# Surrogate-model predictions for real and hypothetical materials

Formula	Symmetry	Theory	Shear modulus [GPa]
Ta5Ga2As	Fmmm	ML-r2SCAN	111
NiY31O48	P1	ML-r2SCAN	63
trigonal AgAl2CaZn2	P-3m1	ML-r2SCAN	39.7
tetragonal Be2Cu4Ge3Hg3S6Se6	P4/nmm	ML-r2SCAN	24.8
monoclinic S2Sb3TeY2	Pm	ML-r²SCAN+rVV10	30.0
orthorhombic MgSn6Zr8	Cmmm	ML-r2SCAN	58
La6MnSe3S2	C2/m	ML-r²SCAN+rVV10	36.5
monoclinic BMn11Zr	C2/m	ML-r2SCAN	78
monoclinic Au6Cu4Pd2Sc	P2/m	ML-r2SCAN	38.7
trigonal Ce2S2Te	P-3m1	ML-r²SCAN+rVV10	27.9
monoclinic C2Ca2Se	C2/m	ML-r2SCAN	24.5
tetragonal CrNb3Pt12	P4/mmm	ML-r2SCAN	104